A fitted model's guesses (not calculations)

With ML-r²SCAN, we obtain for a neutral V$_{N}$ center in orthorhombic InTi$_{9}$Hf$_{3}$C$_{2}$N$_{9}$ [No. 67] (N-rich growth conditions) a defect formation energy of 2.57 eV.

Calculations on a neutral Se vacancy in Bi4GaSe3 [Pm-3m] (Se-rich) with ML-r²SCAN yield a defect formation energy of 1.00 eV.

Calculations on a neutral V$_{Ta}$ center in tetragonal TaTiPbKO$_{6}$ [No. 123] (Ta-rich growth conditions) with ML-r²SCAN yield a defect formation energy of 14.46 eV.

With ML-r²SCAN+rVV10, we obtain for a neutral V$_{S}$ center in monoclinic CdK$_{2}$SeS [No. 11] (S-rich growth conditions) a defect formation energy of 3.17 eV.